Approximate values: calculated results with some random noise added.

[approximate HSE06] The trap level Et − Ev (+/0) for a complex of a Ca atom occupying a La lattice site and a Mg atom occupying an Al lattice site in rhombohedral AlLaO₃ (remark: the host may rearrange around Ca_La–Mg_Al(+1)) is -0.16 eV.
For a system consisting of a complex of a substitutional N atom and a substitutional N atom in C (Fd3̄m, #227), the approximate r2SCAN trap level Et − Ev (+/0) is about 0.7 eV.
In the approximate HSE06 description of a complex of a Li atom occupying an Al lattice site and a Li atom occupying an Al lattice site in wurtzite AlN (P6₃mc, #186) (remark: Li_Al–Li_Al can rearrange into a lower defect), the trap level Et − Ev (-/2-) is about 1.5 eV.
System: a complex of an Y atom occupying a Hf lattice site and an O vacancy defect in ordered Hf₀.₅Zr₀.₅O₂ (Pc, #7, modeled as an ordered alloy); functional: approximate PBE0; trap level Et − Ev (-/3-): about 5.32 eV.
As for a complex of a Mg atom occupying a Si lattice site and a Ti atom occupying a Si lattice site in beta-N₄Si₃, the acceptor ionization energy (0/-) with approximate HSE06 comes out at about 1.3 eV.
Result for a complex of a F atom occupying an O lattice site and a Ti atom occupying a Hf lattice site in monoclinic HfO₂, approximate HSE06 level, acceptor ionization energy (0/-): 4.66 eV.
Approximate HSE06 puts the trap level Et − Ev (2+/0) for a complex of a P atom occupying a N lattice site and the Be interstitial in α-GaN (remark: the host may rearrange around P_N–Be_i(0)) at 2.4 eV.
With the approximate HSE06 functional, the trap level Et − Ev (0/2-) for a complex of a N atom occupying an O lattice site and a P atom occupying a Si lattice site in zircon (O₄SiZr) works out to about 6.03 eV.
The short answer is that the approximate r2SCAN trap level Et − Ev (7+/5+) for a complex of a C atom occupying an O lattice site and the H interstitial in monoclinic O₂Zr (remark: C_O–H_i(+7) may not be converged; C_O–H_i(+5) may not be converged) is 1.4 eV.
For a complex of a Ga atom occupying a Mg lattice site and a N atom occupying an O lattice site in periclase (MgO) (remark: Ga_Mg–N_O(+4) may not be converged), the approximate PBE0 trap level Et − Ev (4+/2+) is about 0.3 eV.
Q: What is the approximate HSE06 trap level Et − Ev (0/2-) for a complex of a Sc atom occupying a Zr lattice site and the F interstitial in baddeleyite (O₂Zr) (remark: Sc_Zr–F_i(0) can rearrange into a lower defect; the host may rearrange around Sc_Zr–F_i(0); Sc_Zr–F_i can rearrange into a lower defect)? A: 1.64 eV.
The approximate PBE0 number for the trap level Et − Ev (+/0) of a complex of an Al atom occupying a La lattice site and an Y atom occupying a La lattice site in A-type La₂O₃ (remark: the host may rearrange around Al_La–Y_La(+1)) is 0.98 eV.
The approximate r2SCAN result for the acceptor ionization energy (0/-) of a complex of a N atom occupying a S lattice site and a Nb atom occupying a W lattice site in 2H-S₂W is about 0.47 eV.
Property: acceptor ionization energy (0/-); system: a N atom occupying an O lattice site in monoclinic Ga₂O₃; approximate r2SCAN value: about 1.10 eV.
